Machine-learning estimates, not calculations

We ran ML-r2SCAN+rVV10 on P6/mmm LaZn5(0001) covered by I4/mcm Pt3Ge(101) and found that its work of separation (WoS) is 3.6 J/m2.
When P21/c Pd7Se2(001) covered by Pm-3m FeCo(110) is calculated with ML-r2SCAN+rVV10, the work of separation (WoS) is 2.9 J/m2.